At the ML-HSE06 hybrid DFT level, Sr2Li2B2WO8 (P21/c) shows a static k value of 11.1.
According to ML-r2SCAN meta-GGA, TiFeRhAl (F-43m) has a static k value of 53.8.
According to ML-r2SCAN+U and HSE06, Sr4FeSbO8 (Cmmm) has a static k value of 20.2.
According to ML-r2SCAN+U, with HSE06's ε∞, Fe3BiO6 (R3) has a static k value of 31.6.
According to ML-r2SCAN meta-GGA, C6H7AuN4 (P-1) has a static k value of 4.02.
At the ML-r2SCAN and r2SCAN+rVV10 level, CuCd2GaTe4 (I-4) shows a static k value of 12.1.
According to ML-r2SCAN meta-GGA, ZnGe2O5 (Cmcm) has a static k value of 13.5.
According to ML-r2SCAN and r2SCAN+rVV10, MgIn2P2 (P63/mmc) has a static k value of 25.2.
According to ML-r2SCAN meta-GGA, Ba4OsPtO8 (Cmmm) has a static k value of 18.2.
At the ML-r2SCAN meta-GGA level, Ag2BeZrSe4 (I-4) shows a static k value of 10.1.
At the ML-r2SCAN and HSE06 level, Na4CaCo9F24 (Pbcn) shows a static k value of 6.8.
At the ML-r2SCAN meta-GGA level, (H3O)F (Pnma) shows a static k value of 4.86.
According to ML-r2SCAN+U and HSE06, GdMo16O44 (P1) has a static k value of 12.3.
According to ML-r2SCAN+U and PBEsol+U, Ba3Cr2MoO9 (P21) has a static k value of 23.2.
At the ML-r2SCAN and r2SCAN+rVV10 level, AgMgUS4 (Imma) shows a static k value of 13.4.
According to ML-r2SCAN meta-GGA, Cs2HgSiTe4 (C2/c) has a static k value of 11.3.